# Values estimated by a neural network (not simulated directly)

compound & space group & case & method & ionization potential (IP) [eV] \\
\hline
AsP & Pnnm & (110) surface, from the bulk band edges & ML-HSE06 & 5.11 \\
phosphorus(III) oxide (P$_{2}$O$_{3}$) & P2$_{1}$/c & (021) surface, from the bulk band edges & ML-HSE06 & 6.92 \\
yttrium orthotantalate (YTaO$_{4}$) & I4$_{1}$/amd & (118) surface, from the bulk band edges & ML-HSE06 & 8.62 \\
Ba2SrWO6 & Fm-3m & (331) surface, from the bulk band edges & ML-HSE06 & 5.37 \\
double perovskite FeCa$_{2}$SbO$_{6}$ & - & (010) surface, from the bulk band edges & ML-r2SCAN+U & 6.79 \\
BiTeS & C2/m & (51-2) surface, from the bulk band edges & ML-HSE06 & 5.12 \\
VCs$_{2}$O$_{2}$F$_{3}$ & Pnma & (001) surface, from the bulk band edges & ML-HSE06 & 6.39 \\
Al$_{3}$CuO$_{6}$ & R$\bar{3}$ & (0001) surface, from the bulk band edges & ML-r2SCAN & 7.33 \\
BaCo$_{3}$V$_{2}$O$_{10}$H$_{2}$ & R$\bar{3}$m & (0001) surface, from the bulk band edges & ML-HSE06 & 5.21 \\
GaYCa$_{2}$Se$_{5}$ & Cmc2$_{1}$ & (100) surface, from the bulk band edges & ML-r2SCAN+rVV10 & 5.44 \\
KNi3(PO4)(P2O7) & P21/c & (010) surface, from the bulk band edges & ML-r2SCAN+U & 7.05 \\
Bi4Cu4S9 & Pnma & (001) surface, from the bulk band edges & ML-r2SCAN & 5.35 \\